Surrogate-model predictions

* zinc-blende ZnTe, S on the Te site paired with a Te vacancy [+1]: ML-predicted r2SCAN long-range migration barrier 1.72 eV
* YOF, Cr on interstitial sites in the +3 charge state, rhombohedral: ML-HSE06 migration energy 2.34 eV